{"formula": "Ra4OF6", "sg": "P42/nmc", "xc": "ML-DFT (r2SCAN)", "electronic permittivity": 2.50}
{"formula": "(100) triclinic BBiMnO5 surface", "sg": "P-1, #2", "xc": "ML-r²SCAN+U", "surface energy [J/m2]": 0.66}
{"formula": "CoV/a-HfSiO4 gate stack, interfacial oxygen 4.5 nm⁻²", "xc": "ML-DFT (r2SCAN)", "remark": "a learned potential made the glass; this method failed a lab check", "effective work function [eV]": 4.68}
{"formula": "Sc2ZrB5", "sg": "R-3m", "xc": "ML-DFT (r2SCAN)", "shear modulus [GPa]": 177}
{"formula": "monoclinic Fe4K6Na6O17Pd4", "sg": "Cm, #8", "xc": "ML-r²SCAN+U", "formation energy [eV/atom]": -1.50}
{"formula": "amorphous Zn69Ga31 oxide", "xc": "ML-r²SCAN+rVV10", "remark": "a learned potential made the glass", "density [g/cm³]": 5.36}
{"formula": "orthorhombic titanium chromium silicide Ti6Cr5Si", "sg": "Immm, #71", "xc": "ML-DFT (r2SCAN)", "plasma frequency [eV]": 3.16}
{"formula": "HfAl3/AlGaAs2(001) Schottky contact", "xc": "ML-r²SCAN with HSE06 band edges", "remark": "this method failed a lab check", "electron barrier [eV]": 0.73}
{"formula": "crystalline Ti3TcN4/a-SiO2 gate stack", "xc": "ML-DFT (r2SCAN)", "remark": "a learned potential made the glass", "unrelaxed work of separation [J/m²]": 0.76}
{"formula": "interface between CuZn(110) and LaInO3(001)", "xc": "ML-r²SCAN+rVV10", "remark": "this method failed a lab check", "work of separation [J/m²]": 1.35}
{"formula": "non-crystalline 55.1SiO2·24.6La2O3·20.3Al2O3", "xc": "ML-DFT (r2SCAN)", "remark": "a learned potential made the glass", "estimated gap with tail states [eV]": 4.42}
{"formula": "monolayer Sb2Te3 on Cr(110)", "xc": "ML-r²SCAN+rVV10", "unrelaxed work of separation [J/m²]": 3.34}
{"formula": "SrY3LuGa6O16", "sg": "Ima2", "xc": "ML-DFT (r2SCAN)", "bulk modulus [GPa]": 153}
{"formula": "monoclinic calcium tantalum oxide Ca4Ta2O9", "sg": "P21/c, #14", "case": "Hf_Ta, under the most favorable growth conditions for the defect", "xc": "ML-r²SCAN with HSE06 band edges", "remark": "further charges may be stable", "formation energy with Fermi level in mid gap [eV]": -0.40}
{"formula": "monolayer InSe on Os(0001)", "xc": "ML-r²SCAN+rVV10 with HSE06 band edges", "remark": "this method failed a lab check", "electron barrier [eV]": 0.74}
{"formula": "SrCo5MnO12", "sg": "P1", "xc": "ML-hybrid DFT (HSE06)", "estimated band gap [eV]": 2.40}
{"formula": "trigonal MgOs2Ru3Te11", "sg": "P-3m1, #164", "xc": "ML-PBEsol with spin–orbit coupling", "resistivity at 300 K [μΩ cm]": 100}
{"formula": "amorphous Si68Sc32 oxide", "xc": "ML-DFT (r2SCAN)", "remark": "a learned potential made the glass", "static dielectric constant": 6.96}
{"formula": "SnSe2 monolayer on a ZrN(100) electrode", "xc": "ML-r²SCAN+rVV10 with HSE06 band edges", "remark": "this method failed a lab check", "electron barrier [eV]": 0.00}
{"formula": "monoclinic barium cadmium oxide BaCd5O6", "sg": "C2/m, #12", "xc": "ML-DFT (r2SCAN)", "remark": "without LO-TO splitting", "highest zone-center phonon [cm-1]": 465}
{"formula": "Sm(OH)2Cl", "sg": "P21/m", "xc": "ML-r²SCAN+rVV10", "hole mass [m_e]": 1.70}
{"formula": "(110) tetragonal Pt-In-Al compound Pt9InAl2 surface", "sg": "P4/mmm, #123", "xc": "an ML model of the study of adsorption in HSE06 (starting from r²SCAN's structures)", "adsorption energy of S by HSE06 [eV]": -1.73}
{"formula": "YIn/GaN(000-1) Schottky contact", "xc": "ML-DFT (r2SCAN)", "interface energy [J/m²]": 0.36}
{"formula": "orthorhombic CKN5O2", "sg": "P212121, #19", "xc": "ML-DFT (r2SCAN)", "formation energy [eV/atom]": -0.14}
{"formula": "monoclinic bismuth palladium oxide Bi4PdO7", "sg": "C2/m, #12", "xc": "ML-DFT (r2SCAN)", "hole mass [m_e]": 1.89}
{"formula": "orthorhombic cesium beryllium sulfide CsBe2S3", "sg": "Cmcm, #63", "xc": "ML-hybrid DFT (HSE06)", "electronic permittivity": 3.92}
{"formula": "Sn2(SeO4)(TeO3)(OH)2", "sg": "P21/m", "xc": "ML-r²SCAN+D4", "shear modulus [GPa]": 22.7}
{"formula": "(001) tetragonal La-Pt-Mg compound LaPt2Mg2 surface", "sg": "I4/mmm, #139", "xc": "ML-DFT (r2SCAN)", "surface energy [J/m2]": 1.12}
{"formula": "cubic magnesium strontium oxide Mg3SrO4", "sg": "Pm-3m, #221", "case": "neutral v_O, at the O-rich extreme", "xc": "ML-DFT (r2SCAN)", "formation energy [eV]": 6.17}
{"formula": "(10-1) monoclinic Bi3Ga2Si surface", "sg": "C2/m, #12", "xc": "ML-DFT (r2SCAN)", "work function [eV]": 4.21}
{"formula": "metallic silver", "case": "isolated Mo impurity", "xc": "ML-DFT (r2SCAN)", "heat of solution from its element [eV]": 2.63}
{"formula": "monoclinic lanthanum copper oxide La3CuO5", "sg": "P21/m, #11", "xc": "ML-DFT (r2SCAN)", "electronic permittivity": 4.58}